Surrogate-model predictions for known or invented materials

| Formula | Functional | Remark | Unrelaxed work of separation [J m⁻²] |
|---|---|---|---|
| SbSc/alumina interface, interfacial oxygen 7 nm⁻² | ML-r2SCAN | a learned potential made the glass | 2.82 |
| MoY/hafnium oxide interface | ML-r2SCAN | a learned potential made the glass | 3.38 |
| Ta3In/alumina interface | ML-r2SCAN | a learned potential made the glass | 1.16 |
| largely disordered TiZr/alumina interface | ML-r2SCAN | a learned potential made the glass | 4.36 |
| crystalline TaWN2/alumina interface | ML-r2SCAN | a learned potential made the glass | 1.18 |
| largely disordered Zn3W on amorphous HfO2 | ML-r2SCAN | a learned potential made the glass | 1.65 |
| crystalline Ti3WC4/zirconia interface, interfacial oxygen 4.5 nm⁻² | ML-r2SCAN | a learned potential made the glass | 3.67 |
| Zn3Zr/silica interface | ML-r2SCAN | a learned potential made the glass | 0.49 |
| crystalline Sr3MoN4/zirconia interface | ML-r2SCAN | a learned potential made the glass | 2.60 |
| AuRu/alumina interface | ML-r2SCAN | a learned potential made the glass | 0.52 |
| Y3Os/alumina interface, interfacial oxygen 2 nm⁻² | ML-r2SCAN | a learned potential made the glass | 3.35 |
| titanium monosilicide/alumina interface | ML-r2SCAN | a learned potential made the glass | 1.76 |
| Ti3Sn/zirconia interface, interfacial oxygen 7 nm⁻² | ML-r2SCAN | a learned potential made the glass | 3.41 |
| TiBa/hafnium oxide interface, interfacial oxygen 7 nm⁻² | ML-r2SCAN | a learned potential made the glass | 2.85 |
| largely disordered Al3Pt/alumina interface, interfacial oxygen 4.5 nm⁻² | ML-r2SCAN | a learned potential made the glass | 2.72 |
| TaTi/alumina interface | ML-r2SCAN | a learned potential made the glass | 3.67 |